These calculated values have been blurred a little, so none is exact.

Here the change in electron barrier height (ΔΦB,n) for the arsenic impurity occupying silicon site 1 in plane 2, surrounded by 4 Si, at an amorphous Pt0.50Si0.50 contact on silicon (sample 2) is given by approximate r²SCAN (VASP, relaxed, spin orbit: False) as about -0.35 eV.
Using approximate DFT-HSE06, we find that the E_bind (energy cost of separating the pair) for neutral pair from neutral constituents for a Re–Cl defect pair (Re_W–Cl_S) in 2H-tungsten disulfide (remark: the donor level of Re_W is probably too deep) is 0.7 eV.
The metastable (1+/0) thermodynamic transition level above the valence band edge for an O–Si defect pair (O_i–Si_N) in β-silicon nitride (remark: Si_N–O_i(+1) can rearrange into a lower defect; the host may rearrange around Si_N–O_i(+1); Si_N–O_i can rearrange into a lower defect), according to approximate DFT-r2SCAN, is 1.65 eV.
[approximate r²SCAN+rVV10] The W_sep for P4_12_12 TeO2 (110) grown on C2/c Ta2O5 (111) is about 1.17 J m-2.
Using approximate r²SCAN+rVV10, we find that the W_sep for Ibam Ba2ZnSb2 (010) grown on R-3m BaNiF6 (10-10) is about 3.51 J m-2.
For a Sn–Al defect pair (Sn_Si–Al_Si) in diamond cubic silicon (Fd-3m, #227) (remark: Al_Si–Sn_Si(0) may not be converged), the (0/1-) thermodynamic transition level below the conduction band edge expected from approximate DFT-HSE06 is 1.2 eV.
The short answer is that the approximate DFT-r2SCAN E_seg (relative to bulk In0.5Al0.5As) for Bi in place of As or P at the interface of In0.5Al0.5As on InP(001) (1.43×10¹⁴ per cm²) is -0.12 eV.
For V_Zr-mediated Nb_Zr diffusion in zirconia (P2_1/c, #14, monoclinic, 3- charge state), the migration energy (Em) parallel to [0 0 1] expected from approximate DFT-HSE06 is about 3.0 eV.
Note that the approximate r²SCAN+rVV10 with HSE06 band edges ΔEv (bottom layer relative to the top layer) for a bilayer with ZrSSe on top of PtTe2 (remark: unreliable, as it has next to no gap; this method failed a lab check: barrier for holes) is about 1.3 eV.
Modelling Tl_Ge or Tl_Si at the Ge/Si(001) interface (1.69×10¹⁴/cm²) with approximate DFT-HSE06, one finds that the interface segregation energy E_seg with respect to bulk Ge is about 0.08 eV.
Entry for Ca on La's site next to N on O's site in rhombohedral LaAlO3 (R-3c) (remark: Ca_La–N_O(+5) may not be converged): approximate PBE0 E_bind (energy cost of separating the pair) for Ca_La^1+ + N_O^4+ ⇌ (Ca_La–N_O)^5+ = about 1.79 eV.
Approximate r²SCAN with HSE06 band edges | SiGe (001) covered by CrB2 (remark: this method failed its lab check) | electron barrier height | 0.57 eV
Going by approximate DFT-r2SCAN, the segregation energy normalised per defect for a Σ13(134) grain boundary in Ir with H in hole 2 and H in hole 3 and S for its roomy atom and Si for its tight atom should be about -1.38 eV.
Approximate DFT-HSE06 predicts the E_bind (energy cost of separating the pair) for neutral pair from neutral constituents for a vacancy–Al defect pair (V_O–Al_Sc) in cubic scandium oxide (Ia-3, #206) to be about -0.4 eV.
For C_i migration in gallium oxide (C2/m, #12, β-phase, neutral charge state), we find the approximate DFT-r2SCAN upper bound on the migration barrier in the (2 0 -1) plane to be about 2.25 eV.
Approximate DFT-HSE06 | a Se–Se defect pair (Se_As–Se_As) in zinc blende gallium arsenide (F-43m, #216) | E_bind (energy cost of separating the pair) for neutral pair from neutral constituents | 0.21 eV
The short answer is that the approximate DFT-HSE06 metastable (0/1-) thermodynamic transition level above the valence band edge for an interstitial H atom (H_i) in wurtzite beryllium oxide (P6_3mc, #186) is 4.6 eV.
